# Estimates from a network trained on simulations for materials that may not exist

[ML-r2SCAN+U+rVV10 and HSE06] TlMnSbI6 (P312): static relative permittivity = 15
[ML-r2SCAN and HSE06] Nd3NiGaS7 (C2): static relative permittivity = 16
[ML-r2SCAN+U and HSE06] BaSr2SnO5 (Immm): static relative permittivity = 20
[ML-r²SCAN] Mg3(PO4)2 (P21/c): static relative permittivity = 5.7